V₂RbCl₃O₁₃ (Ima2, orthorhombic) is associated with an ML-estimated linear thermal expansion coefficient of 37 10⁻⁶/K.